Compound; Space group; Functional; Remark; Result
As2Ca3O11Sb2; R-3c; ML-HSE06; -; predicted VBM–CBM gap 3.94 eV
film of PO1.29N0.14 on GaN; -; ML-r²SCAN with hybrid band edges; "a learned potential made the glass; this method failed a lab check"; band offset CBM(P1O1.29N0.14) − CBM(GaN) 4.49 eV
O24P6SnTi4; R-3; ML-r2SCAN; -; m_h* 11.0 m_0
interface between W2B and ZnO (000-1); -; ML-r2SCAN; -; interface energy 1.17 J/m^2
Si65As35 glass; -; ML-r²SCAN+D3; a learned potential made the glass; formation energy per atom (ΔE_f) -0.32 eV/atom
(116)-oriented Al2Zn surface; I4/mmm; ML-r2SCAN; -; E_vac − E_F 4.18 eV
1T-TaS2 contact to 1L PtTe2; -; ML-r²SCAN+rVV10; -; unrelaxed W_sep 0.32 J/m^2
NaCl-type NdSb (100) contact on 4H SiC (11-20); -; ML-r²SCAN+rVV10 with HSE06 band edges; "this method failed a lab check; 4f levels left out"; n-type SBH 1.60 eV
Co3Mn5O16; Fmmm; ML-HSE06; -; predicted VBM–CBM gap 1.70 eV
Hf2InN6Y2; C2/m; ML-r2SCAN; -; predicted VBM–CBM gap 0.00 eV
amorphous Fe59B21Zr20; -; ML-r2SCAN; "a learned potential made the glass; the modulus is about 15% above a fully relaxed glass's"; elastic modulus (E) 143 GPa
CaPd3Au; Imma; ML-r2SCAN; -; predicted VBM–CBM gap 0.00 eV